Estimated by a model fitted to DFT

Within ML-estimated r2SCAN+rVV10, Pnnm CuSe2(001) on P63/mmc BN(0001) (remark: this method failed a lab check: work of separation) is found to have a work of separation W_sep of 0.27 J m-2.

Within ML-estimated r2SCAN+rVV10, a TlF3(010)/KBr(100) junction is found to have a work of separation W_sep of 0.47 J m-2.

Within ML-estimated r2SCAN+rVV10, a Pt3Te4(0001)/NaHoS2(0001) junction (remark: this method failed a lab check: work of separation) is found to have a work of separation W_sep of 0.36 J m-2.

Within ML-estimated r2SCAN+rVV10, a Mg(10-10)/RuAs2(010) junction (remark: this method failed a lab check: work of separation) is found to have a work of separation W_sep of 1.9 J m-2.

a FeNi(101)/InAs(111)A junction was studied in ML-estimated r2SCAN+rVV10 (remark: this method failed a lab check: work of separation), where its work of separation W_sep equals 2 J m-2.

Within ML-estimated r2SCAN+rVV10, a HfB2(10-11)/rhombohedral CuAlO2(01-12) junction (remark: this method failed a lab check: work of separation) is found to have a work of separation W_sep of 1.54 J m-2.

Within ML-estimated r2SCAN+rVV10, a TiGa3(112)/YPt2(110) junction is found to have a work of separation W_sep of 3.03 J m-2.

Within ML-estimated r2SCAN+rVV10, a PdAs2(111)/SrCaGe(001) junction (remark: this method failed a lab check: work of separation) is found to have a work of separation W_sep of 1.77 J m-2.

Within ML-estimated r2SCAN+rVV10, a Ti2InN(0001)/Nb6C5(110) junction is found to have a work of separation W_sep of 4.26 J m-2.

a cubic TaN(100)/V2B3(010) junction was studied in ML-estimated r2SCAN+rVV10, where its work of separation W_sep equals 5.86 J m-2.

Within ML-estimated r2SCAN+rVV10, an In(101)/MgNb2O6(100) junction (remark: this method failed a lab check: work of separation) is found to have a work of separation W_sep of 0.85 J m-2.

a Ni3S2(10-11)/ThOTe(001) junction was studied in ML-estimated r2SCAN+rVV10 (remark: this method failed a lab check: work of separation), where its work of separation W_sep equals 0.88 J m-2.

a NdPdBi(110)/Ge(110) junction was studied in ML-estimated r2SCAN+rVV10, where its work of separation W_sep equals 1.7 J m-2.

Sb(0001) deposited on fluorite-type ThO2(111) was studied in ML-estimated r2SCAN+rVV10 (remark: this method failed a lab check: a work of adhesion's change between two substrates), where its work of separation W_sep equals 0.32 J m-2.

a Co2FeAl(100)/InTe(100) junction was studied in ML-estimated r2SCAN+rVV10, where its work of separation W_sep equals 2.19 J m-2.

Ta(110) deposited on La-terminated X1 oxyorthosilicate-type La2SiO5(010) was studied in ML-estimated r2SCAN+rVV10 (remark: this method failed a lab check: a work of adhesion's change between two substrates), where its work of separation W_sep equals 1.75 J m-2.